Estimated by a model fitted to DFT

| formula | symmetry | case | functional | remark | result |
|---|---|---|---|---|---|
| orthorhombic yttrium(III) fluoride | - | N hopping between interstitial positions, q = +3 | ML-predicted DFT-r2SCAN | - | migration barrier 1.02 eV |
| bixbyite diindium trioxide | - | Ge hopping between interstitial positions, q = 0 | ML-DFT-HSE06 | - | migration barrier 1.14 eV |
| ordered Hf0.5Zr0.5O2 | Pc | (O(i)–Zn(Zr)) defect complex, ordered alloy | ML-predicted DFT-HSE06 | - | pair binding energy for Zn(Zr)^{2-} + O(i)^{2-} → (Zn(Zr)-O(i))^{4-} (positive means attraction) -0.07 eV |
| tungstenite (tungsten(IV) sulfide) | P63/mmc | (Nb(W)–Al(W)) defect complex | estimated DFT-HSE06 | - | pair binding energy for Al(W)^{3-} + Nb(W)^{1-} → (Al(W)-Nb(W))^{4-} (positive means attraction) -1.61 eV |
| aluminium nitride | - | (Ta(Al)–I(N)) defect complex | ML-predicted DFT-HSE06 | - | pair binding energy for I(N)^{2+} + Ta(Al)^{1+} → (I(N)-Ta(Al))^{3+} (positive means attraction) -0.68 eV |
| hafnon (hafnium(IV) silicate) | - | (Na(Hf)–Ga(Si)) defect complex | ML-estimated DFT-HSE06 | shallow levels aren't counted | transition level ε(2-/1-) measured from the VBM 1.36 eV |
| hexagonal germanium(IV) oxide | - | (H(i)–Ti(Ge)) defect complex | ML-predicted DFT-HSE06 | - | pair binding energy for Fermi level at the host's own trapped hole's level (positive means attraction) -0.06 eV |
| anatase titanium(IV) oxide | - | (Fe(i)–C(Ti)) defect complex | ML-DFT-HSE06 | shallow levels aren't counted | transition level ε(2+/3+) measured from the VBM 1.72 eV |
| indium gallium zinc oxide | P2/m | (Sc(Ga)–Hf(In)) defect complex, ordered alloy | estimated DFT-HSE06 | - | pair binding energy for Hf(In)^{1+} + Sc(Ga)^{0} → (Hf(In)-Sc(Ga))^{1+} (positive means attraction) 0.12 eV |
| germanium | - | pair made of a substitutional vanadium impurity and a substitutional Sb impurity | ML-estimated DFT-HSE06 | shallow levels aren't counted | transition level ε(0/2+) measured down from the CBM 0.72 eV |
| 2H-WSe2 | P63/mmc | interstitial F next to interstitial N | ML-estimated DFT-HSE06 | - | pair binding energy for F(i)^{1-} + N(i)^{0} → (F(i)-N(i))^{1-} (positive means attraction) 0.33 eV |
| β-gallium sesquioxide | - | (Li(i)–Na(Ga)) defect complex | ML-DFT-HSE06 | - | pair binding energy for neutral defects (positive means attraction) 3.94 eV |
| 2H-moly disulfide | P63/mmc | (Zn(Mo)–C(S)) defect complex | ML-DFT-HSE06 | - | pair binding energy for C(S)^{1-} + Zn(Mo)^{2-} → (C(S)-Zn(Mo))^{3-} (positive means attraction) -0.21 eV |
| 4H-carborundum | - | (Cl(i)–Sc(Si)) defect complex | surrogate DFT-HSE06 | - | pair binding energy for Sc(Si)^{0} + Cl(i)^{1+} → (Sc(Si)-Cl(i))^{1+} (positive means attraction) 0.97 eV |
| alpha-aluminum(III) oxide | - | (Te(O)–Mo(Al)) defect complex | estimated DFT-HSE06 | - | pair binding energy for Mo(Al)^{0} + Te(O)^{0} → (Mo(Al)-Te(O))^{0} (positive means attraction) 0.79 eV |
| rutile tin(IV) oxide | P42/mnm | (N(i)–Ba(Sn)) defect complex | ML-DFT-HSE06 | - | pair binding energy for Ba(Sn)^{0} + N(i)^{2+} → (Ba(Sn)-N(i))^{2+} (positive means attraction) 1.7 eV |
| wurtzite GaN | P63mc | K on Ga's site next to interstitial vanadium (V, which isn't a vacancy) | estimated DFT-HSE06 | shallow levels aren't counted | transition level ε(1-/0) measured from the VBM 3.02 eV |
| cubic yttrium sesquioxide | Ia-3 | (Nb(Y)–As(Y)) defect complex | ML-predicted DFT-HSE06 | shallow levels aren't counted | transition level ε(0/1+) measured from the VBM 3.79 eV |
| zinc blende Si0.5Ge0.5 | F-43m | (Ru(Ge)–Al(Si)) defect complex, ordered alloy | ML-DFT-HSE06 | - | pair binding energy for Fermi energy at the conduction band edge (positive means attraction) 0.36 eV |
| polar orthorhombic hafnium(IV) oxide | - | Ru hopping between interstitial positions, q = +4 | ML-predicted DFT-HSE06 | - | migration barrier 3.24 eV |
| monoclinic ZrO2 | P21/c | N on O's site next to interstitial Fe | estimated DFT-HSE06 | - | pair binding energy for Fermi energy at mid-gap (positive means attraction) 0.85 eV |
| gallium monophosphide | - | Sb hopping between interstitial positions, q = +3 | ML-estimated DFT-r2SCAN | - | migration barrier 1.57 eV |
| β-trisilicon tetranitride | - | (Zr(Si)–Al(Si)) defect complex | estimated DFT-HSE06 | shallow levels aren't counted | transition level ε(3-/2-) measured from the VBM 5.49 eV |
| alpha-quartz silicon(IV) oxide | P3221 | (Te(O)–As(O)) defect complex | ML-DFT-HSE06 | - | pair binding energy for neutral defects (positive means attraction) 1.02 eV |
| A-lanthanum sesquioxide | - | (F(O)–Cl(O)) defect complex | ML-DFT-HSE06 | - | pair binding energy for neutral defects (positive means attraction) 0.35 eV |
| wurtzite beryllium monoxide | - | O-vacancy-assisted migration of O-site C, q = 0 | surrogate DFT-r2SCAN | - | migration barrier 3.11 eV |
| c-boron nitride | - | (C(i)–Ag(B)) defect complex | ML-predicted DFT-HSE06 | - | pair binding energy for Fermi energy at mid-gap (positive means attraction) 2.36 eV |
| garnet Y3Al5O12 | - | Mo hopping between interstitial positions, q = +2 | ML-DFT-r2SCAN | - | migration barrier 1.2 eV |
| zinc-blende AlAs | F-43m | Hf on Al's site next to N on As's site | surrogate DFT-HSE06 | - | pair binding energy for neutral defects (positive means attraction) 0.55 eV |
| rhombohedral lanthanum aluminium oxide | - | As hopping between interstitial positions, q = +3 | ML-estimated DFT-r2SCAN | - | migration barrier 1.9 eV |
| zinc-blende GaAs | F-43m | Ga on As's site next to interstitial Ni | surrogate DFT-HSE06 | - | pair binding energy for Ga(As)^{2-} + Ni(i)^{0} → (Ga(As)-Ni(i))^{2-} (positive means attraction) 0.47 eV |
| ZnS | F-43m | Ge migration by the interstitial mechanism, zinc-blende, charge +2 | ML-predicted DFT-r2SCAN | - | migration barrier 1 eV |